These calculated values have been blurred a little, so none is exact

approximate r2SCAN run on HfO2 (space group P21/c), Co migration by the interstitial mechanism, monoclinic, charge 0, unpaired electrons: 1 finished: migration barrier (within the (1 0 0) plane) = 1.98 eV